Machine-learning estimates, not calculations

orthorhombic HfGe2(001)/trigonal Sb2Te(0001); ML-r2SCAN+rVV10; work of separation: 0.73 J/m²
cubic ZrO2(110)/cubic RbCl(100); ML-r2SCAN+rVV10; work of separation: 0.42 J/m²